Compound  Space group  Case  Method  E_vac − EF [eV]
Ca₃Ag₂Al₇ (0001) surface  R-3m  -  ML-r²SCAN  2.9
Ir₃AuBi₈ (32-51) surface  R-3  -  ML-r2SCAN+rVV10  4.3
Mo15Sn2Bi3  P4/mmm  (210) surface  ML-r2SCAN+rVV10  4.3
CrPt₂ (0001) surface  P6₃/mmc  -  ML-r²SCAN  5.0
Ir3NiSi2  P4mm  (112) surface  ML-r²SCAN  5.1
La₃Zr₂Sc₃N₇ (40-3) surface  Cm  -  ML-r²SCAN  2.2
Sn₅Ga₃ (112) surface  I4/mcm  -  ML-r²SCAN  4.2
Nb₃Si₂ (201) surface  P4/mbm  -  ML-PBEsol  4.5